Machine-learning estimates, not calculations

Within ML-estimated HSE06, the nearest-neighbour configuration of a single F interstitial and the O_Si substitutional defect in SiGe, ordered as zinc blende (the real alloy is random) (remark: shallow levels aren't counted) is found to have a transition level below conduction band (0/-1) of 0.31 eV.
Within ML-HSE06, the nearest-neighbour pair of Nb at a site normally held by Ti and Li on the Ti sublattice in rutile (TiO2) (remark: shallow levels aren't counted) is found to have a transition level below conduction band (0/-2) of 2.59 eV.